A fitted model's guesses for materials that may not exist:

compound; symmetry; method; birefringence
Li2SiHgTeS6; P1; ML-r2SCANh, of the electrons alone, at long wavelengths; 0.43